Formula; Space group; Method; Heat of formation [eV/atom]
monoclinic LaIn7Sb24S48; Cm, no. 8; ML-HSE06+D3; -0.39